Estimates for ideal, clean interfaces

| Compound | Functional | Remark | Result |
|---|---|---|---|
| Fe(110) on top of LaOBr(001) | ML-estimated r2SCAN+rVV10 | this method failed a lab check: a work of adhesion's change between two substrates | ideal work of separation (W_sep) 0.65 J m-2 |
| P42/mnm MoO2(100) on P4/mmm TiAlN2(001) [rock salt (100)] | ML-estimated r2SCAN+rVV10 | - | separation work 2.22 J m-2 |
| R-3m LiPb(01-12)/P-6m2 NbN(10-12) interface | ML-estimated r2SCAN+rVV10 | - | separation work 2.15 J m-2 |
| Cmcm NiB(010)/P4/mmm BaNb4O6(001) interface | ML-estimated r2SCAN+rVV10 | - | separation work 1.97 J m-2 |